Surrogate-model predictions

* α-quartz silicon dioxide (P3_221, No. 154), As_{Si}–Cd_{Si}: surrogate HSE06 binding energy (positive if they attract) (As_Si(-1) + Cd_Si(-2) → As_Si–Cd_Si(-3)) -1.27 eV
* ferroelectric orthorhombic hafnium dioxide, W_{Hf}–Ni_{i}: surrogate HSE06 (remark: shallow levels aren't counted) transition level above valence band (+1/0) 3.51 eV
* aluminium nitride, Fe_{Al}–v_{Al}: surrogate HSE06 binding energy (positive if they attract) (Fermi level at mid-gap) 0.4 eV
* rutile (titania), v_{O}–Mn_{i}: estimated HSE06 (remark: shallow levels aren't counted) transition level above valence band (+4/+3) 2.07 eV
* wurtzite ZnO (P63mc), Hf on Zn's site next to P on O's site: ML-HSE06 binding energy (positive if they attract) (Hf_Zn(+2) + P_O(+1) → Hf_Zn–P_O(+3)) -0.7 eV
* gallium(III) arsenide, F_{As}–Cu_{i}: ML-predicted HSE06 binding energy (positive if they attract) (between neutral defects) 0.95 eV
* gallium(III) nitride, C_{Ga}–Mn_{i}: surrogate HSE06 binding energy (positive if they attract) (C_Ga(+1) + Mn_i(0) → C_Ga–Mn_i(+1)) 1.76 eV
* corundum (aluminium oxide), Ga_{Al}–P_{O}: ML-HSE06 (remark: shallow levels aren't counted) transition level above valence band (-1/-3) 7.76 eV